Estimates for ideal, clean interfaces

Compound  Theory  Work of separation W_sep [J m-2]
NbN(100) (Fm-3m)/Nb2GaC(0001) (P63/mmc)  estimated r2SCAN+rVV10  3.32